Estimated by a model fitted to DFT

| formula | case | functional | remark | result |
|---|---|---|---|---|
| 3C-SiC | Mn at an interstitial site immediately neighbouring the Al_Si substitutional defect | surrogate HSE06 | - | energy gain upon Al_Si(-1) + Mn_i(+1) → Al_Si–Mn_i(0) 0.88 eV |
| m-HfO2 | complex of As replacing an O atom and interstitial F | ML-estimated HSE06 | shallow levels aren't counted | ε(+2/+1) referenced to the valence band edge 2.4 eV |
| theta-Al2O3 | C on O's site next to Sr on Al's site | ML-estimated HSE06 | - | binding energy for E_F pinned at the valence band's top 3.34 eV |